# A fitted model's guesses for real and hypothetical materials (not calculations)

We ran ML-r2SCAN on Zr5Nb3N8 (zirconium niobium nitride) (Im-3m) and found that its reflectance (650 nm) is 88.2 %.